Rough figures, taken from calculations and perturbed at random.

System: a zinc monovacancy neighboring a zinc monovacancy in wurtzite zinc oxide (remark: the host may rearrange around v_Zn–v_Zn(-1)); functional: approximate PBE0; Eb (energy cost of separating the pair) for V(Zn)′ + V(Zn)× -> (V(Zn)–V(Zn))′: 1.17 eV.
If approximate r2SCAN+rVV10 is used for tetragonal AgAuF₄(100) on an orthorhombic Ta₃N₅(110) substrate, the resulting work of separation per unit area is about 0.60 J/m2.
Approximate PBE0 puts the Eb (energy cost of separating the pair) for C(O)′′ + Ta(Hf)× -> (C(O)–Ta(Hf))′′ for a tantalum-for-hafnium substitution neighboring a carbon-for-oxygen substitution in baddeleyite-type hafnium oxide at about 0.27 eV.
If approximate HSE06 is used for a tin-for-gallium substitution neighboring a silicon-for-arsenic substitution in zinc-blende gallium arsenide, the resulting Eb (energy cost of separating the pair) for neutral pair from neutral constituents is 1.70 eV.
Using approximate HSE06 + spin-orbit coupling, we find that the conduction-band edge of In₀.₇₅Al₀.₂₅P above that of In₀.₉₃₇₅Al₀.₀₆₂₅P for the Al₀.₀₆₂₅In₀.₉₃₇₅P/Al₀.₂₅In₀.₇₅P heterojunction, coherently strained to (001)-oriented InP is 0.20 eV.
For the Eb (energy cost of separating the pair) for neutral pair from neutral constituents of an oxygen monovacancy neighboring a gallium-for-germanium substitution in argutite (germanium dioxide), approximate HSE06 yields about 2.88 eV.
The segregation energy relative to bulk germanium for Zn in place of Ge or Si at the interface of Ge on Si0.25Ge0.75(001) (1.59×10¹⁴ per cm²) (remark: the alloy is an ordered stand-in), according to approximate r2SCAN, is about 0.01 eV.
The charge-state transition level (+3/+2) referenced to the VBM obtained with approximate HSE06 for a nitrogen monovacancy neighboring a sulfur-for-nitrogen substitution in BN (boron nitride) (F4̄3m, no. 216) (remark: S_N–v_N can rearrange into a lower defect; at or just beyond a band edge in HSE06) is about -0.59 eV.
Question: For I-42m Cu2HgSiTe4(110) on I4mm Pb2ZrTiO6(100) [perovskite (110)], what is the conduction-band edge of Cu₂HgSiTe₄ above that of Pb₂ZrTiO₆ in approximate r2SCAN+rVV10 with HSE06 band edges? Answer: about -0.26 eV.
Approximate r2SCAN segregation energy E_seg from the AlAs interior for F as an interstitial at the interface of AlAs on GaAs(001) (0.78×10¹⁴ per cm²): about -0.22 eV.
Within approximate r2SCAN+rVV10, the ideal work of separation (unrelaxed) for single-layer WSSe (S side down) contacted by NbS₂ comes to about 0.13 J/m2.
The entry for the Ga₀.₄₃₇₅In₀.₅₆₂₅As/Al₀.₅Ga₀.₅As₀.₇₅Sb₀.₂₅ heterojunction, coherently strained to (001)-oriented InP records the approximate HSE06 + spin-orbit coupling valence-band edge of In₀.₅₆₂₅Ga₀.₄₃₇₅As above that of Al₀.₅Ga₀.₅As₀.₇₅Sb₀.₂₅ as -0.01 eV.
Approximate HSE06 puts the metastable charge-state transition level (-2/-3) under the CBM for a nitrogen interstitial neighboring a scandium-for-aluminum substitution in wurtzite aluminum nitride at 1.38 eV.
